Surrogate-model predictions

When W migration by the interstitial mechanism in GeO2 (P3121) (α-quartz, charge +3) is calculated with ML-estimated r²SCAN, the migration barrier is 1.53 eV.
We ran ML-predicted r²SCAN on migration of the Re interstitial in 3C-SiC (q = +1) and found that its migration barrier is 2.1 eV.
When migration of the C interstitial in tetragonal ZrO2 (q = 0) is calculated with ML-r²SCAN, the migration barrier is 1.81 eV.
When Ag migration by the interstitial mechanism in LaAlO3 (R-3c) (rhombohedral, charge 0) is calculated with estimated r²SCAN, the migration barrier is 1.08 eV.
When migration of the Si interstitial in corundum Al2O3 (q = +2) is calculated with surrogate r²SCAN, the migration barrier is 2.64 eV.
We ran surrogate HSE on migration of the Se_N–V_N pair in GaN (q = +2) and found that its migration barrier is 4.41 eV.
We ran ML-HSE on migration of the Mo_B–V_B pair in zinc blende BAs (q = +1) and found that its migration barrier is 3.99 eV.